Estimates for ideal, clean interfaces

I4/mmm VNi₃ (112)/R3̄m Ca₂AsI (0001) interface by ML-r2SCAN+rVV10 (remark: this method failed a lab check: work of separation) → work of separation 0.66 J/m²
Pm3̄m VTc (110)/I4̄2d CuAlTe₂ (110) interface by ML-r2SCAN+rVV10 (remark: this method failed a lab check: work of separation) → work of separation 2.25 J/m²
Pd(111) on Ta2C(0001) (anti-CdI2 structure) by ML-r2SCAN+rVV10 (remark: this method has passed no lab check, and failed one on pairs that react) → work of separation 5.62 J/m²
P6₃/mmc Mg (101̄1)/I4₁/amd YSi₂ (101) interface by ML-r2SCAN+rVV10 → work of separation 1.43 J/m²
I4/mcm Hf₂Ge (112)/Pn3̄m Cu₂O (111) interface by ML-r2SCAN+rVV10 (remark: this method failed a lab check: work of separation) → work of separation 3.27 J/m²
Pm3̄m ThRh₃ (100)/Pmn2₁ Te₂SO₇ (010) interface by ML-r2SCAN+rVV10 (remark: this method failed a lab check: work of separation) → work of separation 0.87 J/m²
P6₃/m Nb₃Se₄ (101̄0)/P2₁3 RhSi (100) interface by ML-r2SCAN+rVV10 → work of separation 1.63 J/m²
P2/c MgWO₄ (010)/Fm3̄m LiI (100) interface by ML-r2SCAN+rVV10 → work of separation 0.28 J/m²
Ir(111) on HfSi2(111) (C49 structure) by ML-r2SCAN+rVV10 (remark: this method has passed no lab check, and failed one on pairs that react) → work of separation 4.54 J/m²
Fddd TiSi₂ (010)/R3̄m GaGeTe (0001) interface by ML-r2SCAN+rVV10 (remark: this method failed a lab check: work of separation) → work of separation 0.47 J/m²
P6₃/mmc Zr (0001)/P6₃/mcm Y₅Si₃ (0001) interface by ML-r2SCAN+rVV10 → work of separation 2.91 J/m²
I4₁/amd TiO₂ (112)/Pmc2₁ InGaN₂ (010) [wurtzite (10-10)] interface by ML-r2SCAN+rVV10 → work of separation 1.16 J/m²
R-3 Pd20Te7(11-20) on P-3m1 ZrSe2(0001) by ML-r2SCAN+rVV10 (remark: this method failed a lab check: work of separation) → work of separation 0.69 J/m²
P3₁21 Se (101̄0)/P3̄m1 BaMg₂Bi₂ (0001) interface by ML-r2SCAN+rVV10 → work of separation 0.66 J/m²
P2₁ HfZrO₄ (001) [ferroelectric hafnia (100)]/Fm3̄m Rb₂Te (110) interface by ML-r2SCAN+rVV10 → work of separation 0.52 J/m²
F-43m GaAs(100) on Pbam Bi2Al4O9(001) by ML-r2SCAN+rVV10 → work of separation 1.05 J/m²
Fm-3m Ir2P(100) on Pm-3m LaSn3(100) by ML-r2SCAN+rVV10 → work of separation 3.59 J/m²
Fm3̄m VH₂ (110)/Imma Zn₂SnO₄ (001) [spinel (100)] interface by ML-r2SCAN+rVV10 (remark: this method failed a lab check: work of separation) → work of separation 2.3 J/m²
Pbcn MgTe₂O₅ (001)/Pnma GeS (001) interface by ML-r2SCAN+rVV10 → work of separation 0.28 J/m²
Pnna GeAsSe (001)/Pm3̄m Sr₃BiN (100) interface by ML-r2SCAN+rVV10 → work of separation 1.11 J/m²
Fm3̄m SrS (100)/Pbcm CaNb₂O₄ (100) interface by ML-r2SCAN+rVV10 → work of separation 0.7 J/m²
Fm-3m LiBr(100) on Cmcm NaAlF4(010) by ML-r2SCAN+rVV10 → work of separation 0.26 J/m²
I4/mcm Mo₂B (001)/Fm3̄m KI (100) interface by ML-r2SCAN+rVV10 (remark: this method failed a lab check: work of separation) → work of separation 0.53 J/m²
Pnma Ni₂Ge (100)/Im3̄m Ir₃Ge₇ (110) interface by ML-r2SCAN+rVV10 → work of separation 2.34 J/m²